Estimates, from a fitted model

Columns: ML-estimated thermal conductivity κ [W/(m K)]; ML-estimated bulk modulus B [gigapascals]
Al2BeTiW3O12 = 4.5 206
Sc₂K₃Br₉ = 0.79 15.5
ZnSnP0.65As1.35 = 2.9 65
InO₃ = 5.8 109
Al₀.₀₈Ga₀.₉₂As (F4̄3m) = 14 74
Ta₃SnAs₃Os₃Rh₇ = 2.6 241
CuRh₂Se₀.₄₉Te₃.₅₁ = 3.8 84
Ba2Br4I4Pt = 0.46 18.4
CsRhBr4 = 0.65 13.0
GaAs0.99N0.01 = 22 74
Fe₃GdCa₄O₁₀ = 3.4 140
OsK₂Cs₂Br₈ = 0.47 11.5
Tl₂NaI₃ = 0.28 15.6
V4SiTe4 = 1.8 44.9
Cd₀.₉Ba₀.₁F₂ = 2.0 88
InLi₃Sb₂ = 3.4 34.0
TiC₀.₉₁₅₈N₀.₀₄₈₂ = 40 244
GaBa₃Sb₃ = 0.9 30.6
Zr₁.₁₂Ir₀.₉₈Sb₀.₈₅₅Sn₀.₀₄₅ = 6.8 161
Ga₂Ba₅Sb₆ = 0.9 33.7
Ir₀.₆₃₆₅P₀.₀₃₃₅Se₂ = 2.9 84
SnTmTe₃ = 1.0 31.6
AgSb3PbS6 = 0.61 31.2
Al0.8B0.2N = 13 218